Machine-learning estimates, not calculations

Al(111) bonded to ZnTiO3(0001) was studied in ML-estimated r2SCAN+rVV10 (remark: this method failed a lab check: a work of adhesion's change between two substrates), where its work of separation W_sep equals 1.07 J/m2.
Fd-3m Lu2Ti2O7(110) on F-43m TiNiSn(110) was studied in ML-estimated r2SCAN+rVV10, where its work of separation W_sep equals 1.39 J/m2.
Within ML-estimated r2SCAN+rVV10, Ir(111) on MoC(10−11) (tungsten carbide structure) (remark: this method has passed no lab check, and failed one on pairs that react) is found to have a work of separation W_sep of 4.48 J/m2.
Sb(0001) on MoSi-ended Mo3Si(001) (A15 structure) was studied in ML-estimated r2SCAN+rVV10 (remark: this method has passed no lab check, and failed one on pairs that react), where its work of separation W_sep equals 1.52 J/m2.
orthorhombic IrGe(001) grown on hexagonal BaNiO3(10-10) was studied in ML-estimated r2SCAN+rVV10 (remark: this method failed a lab check: work of separation), where its work of separation W_sep equals 1.29 J/m2.
trigonal BaMg2Sb2(0001) grown on hexagonal CaAgP(10-10) was studied in ML-estimated r2SCAN+rVV10, where its work of separation W_sep equals 1.31 J/m2.
P4/mbm Mo3B2(110) on Pnma SnSe(100) was studied in ML-estimated r2SCAN+rVV10 (remark: this method failed a lab check: work of separation), where its work of separation W_sep equals 2.24 J/m2.
hexagonal YbSi2(11-21) grown on orthorhombic Nb2B3(010) was studied in ML-estimated r2SCAN+rVV10, where its work of separation W_sep equals 3.41 J/m2.
Within ML-estimated r2SCAN+rVV10, Co(0001) bonded to Ta-terminated Ta2B(001) (remark: this method has passed no lab check, and failed one on pairs that react) is found to have a work of separation W_sep of 5.13 J/m2.
tetragonal MoO2(101) grown on monoclinic Ta6S(001) was studied in ML-estimated r2SCAN+rVV10, where its work of separation W_sep equals 3.86 J/m2.
Within ML-estimated r2SCAN+rVV10, tetragonal FePt(100) grown on cubic VH2(110) is found to have a work of separation W_sep of 3.67 J/m2.
hexagonal Co(10-11) grown on cubic YNiSb(110) was studied in ML-estimated r2SCAN+rVV10 (remark: this method failed a lab check: work of separation), where its work of separation W_sep equals 2.72 J/m2.
hexagonal NbB2(10-11) grown on orthorhombic PtGe2(110) was studied in ML-estimated r2SCAN+rVV10, where its work of separation W_sep equals 1.6 J/m2.
trigonal ZrSe2(0001) grown on cubic PbSe(111) was studied in ML-estimated r2SCAN+rVV10, where its work of separation W_sep equals 0.3 J/m2.
orthorhombic Cr3C(011) grown on cubic LaNi2(100) was studied in ML-estimated r2SCAN+rVV10, where its work of separation W_sep equals 3.6 J/m2.
hexagonal YCo5(0001) grown on hexagonal GaS(0001) was studied in ML-estimated r2SCAN+rVV10 (remark: this method failed a lab check: work of separation), where its work of separation W_sep equals 1.13 J/m2.
cubic SrMg(100) grown on cubic Fe4N(100) was studied in ML-estimated r2SCAN+rVV10, where its work of separation W_sep equals 2.51 J/m2.
Within ML-estimated r2SCAN+rVV10, P63/mmc Mg(10-10) on Pnma MoO3(100) (remark: this method failed a lab check: work of separation) is found to have a work of separation W_sep of 3.2 J/m2.
Within ML-estimated r2SCAN+rVV10, tetragonal BaTiO3(210) grown on GaSe(0001) [P63/mmc] is found to have a work of separation W_sep of 0.32 J/m2.
orthorhombic Mo2C(111) grown on cubic Mo3Ge(100) was studied in ML-estimated r2SCAN+rVV10, where its work of separation W_sep equals 4.81 J/m2.
TaN(10-11) [P-62m] grown on hexagonal V2AlC(0001) was studied in ML-estimated r2SCAN+rVV10, where its work of separation W_sep equals 4.47 J/m2.
Cmcm Pd3S(111) on P42/mnm TaO2(110) was studied in ML-estimated r2SCAN+rVV10, where its work of separation W_sep equals 1.88 J/m2.
hexagonal NbSi2(10-10) grown on cubic CaF2(111) was studied in ML-estimated r2SCAN+rVV10 (remark: this method failed a lab check: work of separation), where its work of separation W_sep equals 0.84 J/m2.
Within ML-estimated r2SCAN+rVV10, hexagonal Nd(0001) grown on cubic YB6(111) is found to have a work of separation W_sep of 2.28 J/m2.
Within ML-estimated r2SCAN+rVV10, hexagonal GaN(10-10) grown on orthorhombic KCuO2(110) is found to have a work of separation W_sep of 1.04 J/m2.
cubic NbRuSb(110) grown on cubic PbS(100) was studied in ML-estimated r2SCAN+rVV10, where its work of separation W_sep equals 1.55 J/m2.
Within ML-estimated r2SCAN+rVV10, hexagonal MnSb(10-10) grown on cubic Ti3AlN(111) is found to have a work of separation W_sep of 2.54 J/m2.
Within ML-estimated r2SCAN+rVV10, Pt(001) bonded to HfGeO4(112) (remark: this method failed a lab check: a work of adhesion's change between two substrates) is found to have a work of separation W_sep of 1.69 J/m2.
rhombohedral SbI3(0001) grown on trigonal BeF2(10-11) was studied in ML-estimated r2SCAN+rVV10, where its work of separation W_sep equals 0.19 J/m2.
Ca(111) bonded to ZrO2-terminated BaZrO3(001) was studied in ML-estimated r2SCAN+rVV10 (remark: this method failed a lab check: a work of adhesion's change between two substrates), where its work of separation W_sep equals 1.23 J/m2.
F-43m GaP(110) on Fd-3m MgAl2O4(110) was studied in ML-estimated r2SCAN+rVV10, where its work of separation W_sep equals 1.19 J/m2.
Within ML-estimated r2SCAN+rVV10, cubic ScPtSb(110) grown on orthorhombic Na2PtO2(010) is found to have a work of separation W_sep of 1.3 J/m2.